Task: estimate the ML-r2SCAN+rVV10 result for a (31-2)-oriented Ca6SeS5 surface (C2/m) (from the bulk band edges).
Answer: ionization potential (IP) 5.04 eV

Task: estimate the ML-r2SCAN+rVV10 with HSE06 band edges result for a Cs2Se3(010) (Cmc2_1)/AlAs(110) (F-43m) heterostructure, coincidence cell 4.
Answer: ΔEv (Cs2Se3 relative to AlAs) 0.64 eV

Q: What does ML-r2SCAN meta-GGA give for the Hf2Si–CdTe(110) interface?
A: The γ_int is 0.91 J/m².

Task: estimate the ML-r2SCAN+rVV10 result for the Cd(0001)–SnSe monolayer interface.
Answer: unrelaxed work of adhesion 0.56 J/m²

Task: estimate the ML-r2SCAN meta-GGA result for amorphous silicon zinc scandium tantalum oxide (Zn/(Si+Zn+Sc+Ta) = 0.37, Sc/(Si+Zn+Sc+Ta) = 0.15, Ta/(Si+Zn+Sc+Ta) = 0.11) (remark: a learned potential made the glass).
Answer: estimated energy gap including band tails 3.87 eV

Task: estimate the ML-r2SCAN+rVV10 result for a (11-20)-oriented SrTiV2O8 surface (P6_3/mmc).
Answer: ionization potential (IP) 7.76 eV

Task: estimate the ML-r2SCAN+rVV10 result for AgAlS2(101) (I-42d) covered by MgSe2(110) (Pa-3) (remark: this method failed a lab check).
Answer: ideal work of separation (W_sep) 0.80 J/m²

Task: estimate the ML-r2SCAN, quasi-harmonic to first order result for Y2PaNbO8 (C2).
Answer: r2SCAN-calculated average linear thermal expansivity at T = 300 K 10.5 ppm/°C

Q: What does ML-r2SCAN meta-GGA give for V3Be on amorphous HfSiO4 (remark: a learned potential made the glass; this method failed a lab check)?
A: The effective work function is 4.11 eV.

Q: What does ML-r2SCAN with HSE06's shift give for amorphous zinc tungsten oxide (W/(Zn+W) = 0.16) (remark: a learned potential made the glass; this method failed a lab check)?
A: The estimated band gap energy by the Tauc method is 3.29 eV.

Task: estimate the ML-r2SCAN+rVV10 with HSE06 band edges result for Zn2PN3(100) (Cmc2_1) contacted by LaBi(100) (Fm-3m) (remark: this method failed a lab check).
Answer: φBn 2.09 eV

Q: What does ML-HSE06 hybrid DFT give for Ba2GaPaS6 (P21/c)?
A: The estimated E_gap is 2.67 eV.

Task: estimate the ML-r2SCAN+rVV10 result for amorphous niobium aluminum tellurium oxide (Al/(Nb+Al+Te) = 0.31, Te/(Nb+Al+Te) = 0.15) (remark: a learned potential made the glass).
Answer: formation energy relative to the pure elements -2.70 eV per atom

Task: estimate the ML-r2SCAN meta-GGA result for one nickel and one vanadium atom with their lattice sites swapped in Ni3V2O8 (P-1) (charge: 0).
Answer: E_f (close antisite pair) 2.72 eV

Task: estimate the ML-HSE06 hybrid DFT result for Zr2TiO6 (P2/c).
Answer: estimated E_gap 4.87 eV

Q: What does ML-r2SCAN meta-GGA give for a (110)-oriented BaCaInN surface (Cmcm)?
A: The E_ads of OH (r2SCAN) is -1.65 eV.

Task: estimate the ML-r2SCAN+rVV10 result for ZnInF3 (P2).
Answer: hole effective mass mp* 1.04 m_e

Task: estimate the ML-r2SCAN+rVV10 result for La6Tl2IBr (Fm-3m).
Answer: K0 47.7 GPa

Q: What does ML-r2SCAN meta-GGA give for a (22-1)-oriented La4PdC surface (C2/c)?
A: The surface energy is 0.73 J/m².

Task: estimate the ML-HSE06 hybrid DFT result for amorphous Si45Sb10Te45 (remark: a learned potential made the glass).
Answer: estimated bandgap without tail states 1.59 eV

Task: estimate the ML-r2SCAN+U result for a (100)-oriented SrHfO3 surface (P4/mbm).
Answer: ionization potential (IP) 5.94 eV

Task: estimate the ML-HSE06 with spin–orbit coupling result for a ZnTe0.1875Se0.8125/Ge heterostructure grown on Si0.75Ge0.25(001) (remark: this method failed a lab check).
Answer: ΔEv (ZnSe0.8125Te0.1875 relative to Ge) -1.14 eV

Q: What does ML-r2SCAN+D3 give for amorphous Si–Te–S (13 at.% Si, 68 at.% Te and 19 at.% S) (remark: a learned potential made the glass)?
A: The energy of formation (E_form) is -0.08 eV per atom.

Task: estimate the ML-r2SCAN meta-GGA result for a (100)-oriented Mg15BeS16 surface (I-43m).
Answer: surface energy 0.87 J/m²

Task: estimate the ML-r2SCAN meta-GGA result for CuCr2Te4 (Fd-3m).
Answer: ħω_p 2.40 eV

Q: What does ML-r2SCAN meta-GGA give for one carbon and one selenium atom with their lattice sites swapped in Ta4C3Se2 (P-3m1) (charge: 0)?
A: The E_f (close antisite pair) is 4.22 eV.

Q: What does an ML model of a dielectric-dependent hybrid with spin–orbit coupling give for a KNbO3/La0.5Bi0.5Al0.25Sc0.75O3 heterostructure grown on SrTiO3(001) (remark: this method failed a lab check)?
A: The ΔEv (KNbO3 relative to La0.5Bi0.5Al0.25Sc0.75O3) is -0.97 eV.

Task: estimate the ML-r2SCAN meta-GGA result for an amorphous SiO2/HfO2 stack with an oxide layer whose cations are 75% gadolinium and 25% lanthanum (remark: a learned potential made the glass; this method failed a lab check; the HfO2 is largely crystalline).
Answer: ΔVth -0.506 V

Q: What does ML-r2SCAN meta-GGA give for amorphous Si61Ca16Al13B10 oxide (remark: a learned potential made the glass)?
A: The low-frequency dielectric constant is 5.61.

Task: estimate the ML-HSE06 hybrid DFT result for Mg5Zn7As8 (C2/m).
Answer: estimated E_gap 0.86 eV

Q: What does ML-r2SCAN meta-GGA give for the interface between crystalline Ag3Mo and amorphous Al2O3 (remark: a learned potential made the glass; this method failed a lab check)?
A: The effective work function is 4.29 eV.

Task: estimate the ML-r2SCAN meta-GGA result for the Ta5Si3–c-BN(001) interface.
Answer: γ_int 4.28 J/m²